Estimated by a model fitted to DFT

Within surrogate r2SCAN+rVV10, Be(10-11) (P63/mmc) on top of MnAl(001) (P4/mmm) is found to have a work of separation of 3.7 J/m².

Within surrogate r2SCAN+rVV10, I4/mmm WSi2(001) on Cmcm YSi(111) is found to have a work of separation of 2.43 J/m².

Within surrogate r2SCAN+rVV10, CoPt(100) (P4/mmm) on top of Pd2Si(10-10) (P-62m) is found to have a work of separation of 3.76 J/m².

WN(0001) (P-6m2) on top of SrMg(111) (Pm-3m) was studied in surrogate r2SCAN+rVV10, where its work of separation equals 4 J/m².

R-3m RbLuO2(0001) on I-42d AgAlSe2(110) was studied in surrogate r2SCAN+rVV10, where its work of separation equals 0.27 J/m².

Within surrogate r2SCAN+rVV10, Cu2CdGeSe4(103) (I-42m) on top of FeAs2(010) (Pnnm) is found to have a work of separation of 0.71 J/m².

Ir2P(100) (Fm-3m) on top of BaMoO4(001) (I41/a) was studied in surrogate r2SCAN+rVV10 (remark: this method failed a lab check: work of separation), where its work of separation equals 1.08 J/m².

Within surrogate r2SCAN+rVV10, MgPd(111) (Pm-3m) on top of HfN(100) (Fm-3m) is found to have a work of separation of 2.33 J/m².